In place of calculations or measurements, all entries below give a machine-learned model's estimate of what the named method would yield. Some random noise has been added.

Going by surrogate HSE06, the defect-pair binding energy for the nearest-neighbour pair of substitutional Ta on the Sn site and an interstitial Au atom in rutile SnO2 (remark: all defects neutral) should be 1.42 eV.
Method: surrogate HSE06; property: defect-pair binding energy; structure: a defect pair in polar orthorhombic HfO2 with a single Pd interstitial next to a single O interstitial (remark: all defects neutral); value: about 3.1 eV.
Note that the surrogate HSE06 binding energy for B at a site normally held by Zn and F substituting for Te side by side in zinc-blende ZnTe (remark: all defects neutral) is 1.0 eV.
For a system consisting of the Ca-on-Si substitution adjacent to the Sb-on-Si substitution in β-Si3N4, the surrogate HSE06 complex binding energy (sum of the two neutral formation energies minus that of the neutral pair) is about 4.64 eV.
For substitutional Fe on the Ga site adjacent to a single Mo interstitial in GaN, we find the surrogate HSE06 neutral complex binding energy to be about 3.1 eV.
If surrogate HSE06 is used for the first-neighbour pair formed by an extra Ru atom between lattice sites and the Co interstitial in 4H-SiC, the resulting defect binding energy (pair and separate parts all uncharged, positive means bound) is about 2.01 eV.
The defect-pair binding energy obtained with surrogate HSE06 for a complex of an extra C atom between lattice sites and an extra Hf atom between lattice sites at nearest-neighbour separation in In2O3 (Ia-3) (remark: all defects neutral) is 0.75 eV.
At the surrogate HSE06 level, the pair binding strength (energy by which the neutral pair lies below its separate neutral constituents) for the nearest-neighbour pair of a single Ta interstitial and the Nb interstitial in zinc-blende GaP is about 1.4 eV.
Evaluating the pair stabilization energy (energy saved by combining two neutral defects into a neutral complex) for a single Si atom replacing O and Ti at an interstitial site on neighbouring sites in Al2O3 (R-3c) with surrogate HSE06 gives 5.1 eV.
According to surrogate HSE06, the complex binding energy (sum of the two neutral formation energies minus that of the neutral pair) for the nearest-neighbour configuration of the Zn interstitial and Si at a site normally held by S in WS2 (P63/mmc) equals 2.1 eV.
The defect binding energy (pair and separate parts all uncharged, positive means bound) that surrogate HSE06 assigns to the Mn-on-Ga substitution in the first coordination shell of one Zn atom in place of a host Ga atom in zinc-blende GaP is 0.79 eV.
We consider the Ga-on-Zn substitution and vanadium substituting for Zn in adjacent positions in the wurtzite ZnO lattice, for which the surrogate HSE06 neutral-pair binding energy (positive when the pair is more stable than its separate neutral parts) is 0.5 eV.
We report the surrogate HSE06 defect-pair binding energy for a defect pair in rhombohedral LaAlO3 with an empty La lattice site next to an extra Cr atom between lattice sites (remark: all defects neutral) as 8.03 eV.
Turning to an empty Zn lattice site in InGaZnO4 (P2/m) after capturing Cr at an interstitial site, the surrogate HSE06 binding energy (neutral pair relative to its separate neutral parts, positive if bound) amounts to 7.49 eV.
The value we adopt for the surrogate HSE06 pair binding energy (energy of the isolated neutral defects minus that of the neutral pair) of the S-on-Sb substitution with a single Sb vacancy as its nearest neighbour in GaSb is about 1.65 eV.
